Properties predicted by machine learning for real and hypothetical materials (not simulated directly):

- C14H32Ga2O8Fe2 [P-1, no. 2]: ML-r²SCAN+rVV10 estimated VBM–CBM gap 2.7 eV